Approximate values: calculated results with some random noise added.

In approximate HSE06, the metastable transition level below conduction band (0/-1) associated with a C–Sc defect pair (C_O–Sc_Zr) in m-zirconia is 2.13 eV.
Within the approximate r2SCAN+rVV10 with HSE06 band edges approximation, the conduction offset (film less substrate) for R-3m KPrTe2(10-14) on Pnma CaSc2O4(001) (remark: 4f levels left out) takes the value -0.62 eV.
In approximate HSE06 + spin-orbit coupling, the hole barrier from the first layer into the second associated with the CdS/MgSTe (25% Te) interface, coherently strained to (001)-oriented InP is about -0.49 eV.
The approximate r2SCAN (Ansatz, on a learned potential's structure, mesh ang: 24) data give the segregation energy per defect for a Σ3(111) grain boundary in Mo with S at interstitial site 1 as about -2.23 eV.
The approximate HSE06 (VASP, unrelaxed, k points: 2) data give the segregation energy from the bulk for As_Si at the a-Ti0.50Si0.50/Si contact (plane 5, site 1, 4 Si neighbours, sample 11) as -0.43 eV.
According to approximate r2SCAN, the binding energy (positive if they attract) (F_O(+1) + F_O(+1) → F_O–F_O(+2)) for a F–F defect pair (F_O–F_O) in wurtzite beryllium oxide (P63mc, hexagonal) equals -0.49 eV.
Question: For the GaAs/In0.4375Al0.1875Ga0.375P interface, coherently strained to (001)-oriented GaAs, what is the hole barrier from the first layer into the second in approximate HSE06 + spin-orbit coupling? Answer: about 0.8 eV.
Question: For 1L-InOBr/1L-PtO2 (remark: this method failed a lab check: barrier for holes), what is the hole barrier from the lower sheet into the upper in approximate r2SCAN+rVV10 with HSE06 band edges? Answer: about -0.39 eV.
At the approximate r2SCAN+rVV10 with HSE06 band edges level, the hole barrier from the lower sheet into the upper for 1L-HfNI/1L-ZrS3 (remark: this method failed a lab check: barrier for holes) is about -1.46 eV.
For P-4m2 CdZnTe2(112) [zincblende (110)] on Cc Cu2SiS3(010), the valence offset (film less substrate) expected from approximate r2SCAN+rVV10 with HSE06 band edges is about 0.52 eV.
